Surrogate-model predictions

1. monoclinic HfO2, nearest-neighbor pair of Mo substituting for Hf and Al replacing a Hf atom: estimated HSE06 binding energy at E_F = the host's own trapped hole's level -0.06 eV